Task: estimate the ML-r2SCAN+rVV10 result for C12H8Ag2MnN8 in C2/c.
Answer: Poisson coefficient 0.350

Task: estimate the ML-r²SCAN result for SrMn3Fe6Si4 in Amm2, #38.
Answer: Poisson coefficient 0.241

Task: estimate the ML-r²SCAN result for La2NiZn3 in Pmm2.
Answer: Poisson coefficient 0.383

Q: What does ML-r²SCAN give for La5AuIn2 in I4/mcm, #140?
A: The Poisson coefficient is 0.374.

Task: estimate the ML-r²SCAN result for Nb2Cu2SiPdRh6 in Fm-3m, #225.
Answer: Poisson coefficient 0.357

Task: estimate the ML-r2SCAN+U+rVV10 result for Mg2FeO3Br in P4/nmm, #129.
Answer: Poisson coefficient 0.236

Task: estimate the ML-r²SCAN result for ordered Cd0.5Mg0.5O in Pnma, #62.
Answer: Poisson coefficient 0.310

Q: What does ML-r²SCAN give for ZrCrB4 in Immm, #71?
A: The Poisson coefficient is 0.143.

Q: What does ML-r²SCAN give for SrCu4Bi4Pt3Au in P1, #1?
A: The Poisson coefficient is 0.393.

Task: estimate the ML-r²SCAN result for CaLa2Al6 in P6/mmm, #191.
Answer: Poisson coefficient 0.186

Q: What does ML-r²SCAN give for Li2GeSe2 in P2_1/m, #11?
A: The Poisson coefficient is 0.257.

Task: estimate the ML-r2SCAN+rVV10 result for Ba4Nb2O9 in P6_3/m, #176.
Answer: Poisson coefficient 0.315

Q: What does ML-r²SCAN give for ScNbP in P-31m, #162?
A: The Poisson coefficient is 0.260.

Q: What does ML-r²SCAN give for PdRuF6 in P-31c, #163?
A: The Poisson coefficient is 0.285.

Q: What does ML-r²SCAN give for Y6Sc4In5Ir15 in C2/m, #12?
A: The Poisson coefficient is 0.310.

Task: estimate the ML-r²SCAN result for Y5Co2B6 in R-3m.
Answer: Poisson coefficient 0.189

Task: estimate the ML-r²SCAN result for Y2SiS in C2/c.
Answer: Poisson coefficient 0.226

Task: estimate the ML-r²SCAN result for IrAl5 in C2.
Answer: Poisson coefficient 0.270

Q: What does ML-r²SCAN give for K3Ba2P in R-3m?
A: The Poisson coefficient is 0.308.

Q: What does ML-r²SCAN give for Cr2SnSe4 in C2/m, #12?
A: The Poisson coefficient is 0.283.

Q: What does ML-r²SCAN give for TiCuAlAs in P4/nmm, #129?
A: The Poisson coefficient is 0.286.

Q: What does ML-r²SCAN give for Zr6Rh5Pd in Immm?
A: The Poisson coefficient is 0.433.

Q: What does ML-r²SCAN give for Ca3Zn2Pt7 in R-3m?
A: The Poisson coefficient is 0.321.

Q: What does ML-r²SCAN give for Na4AgTeO6 in C2/c?
A: The Poisson coefficient is 0.268.

Task: estimate the ML-r²SCAN result for Nd3CoP4 in Pm, #6.
Answer: Poisson coefficient 0.243

Task: estimate the ML-r²SCAN result for In2Pd3Pt3 in Cm, #8.
Answer: Poisson coefficient 0.364

Q: What does ML-r²SCAN give for Ba3SrMg2Ga12Pt2 in Cmcm, #63?
A: The Poisson coefficient is 0.258.

Q: What does ML-r²SCAN give for Rh5GaSi in P4/mmm, #123?
A: The Poisson coefficient is 0.332.

Task: estimate the ML-r²SCAN result for ZnCu14Si in Amm2, #38.
Answer: Poisson coefficient 0.350

Task: estimate the ML-r²SCAN result for AgMg2YSe4 in Cm.
Answer: Poisson coefficient 0.349

Q: What does ML-r²SCAN give for NiCuGa in Cm, #8?
A: The Poisson coefficient is 0.369.

Q: What does ML-r²SCAN give for IrPt4 in R-3m, #166?
A: The Poisson coefficient is 0.373.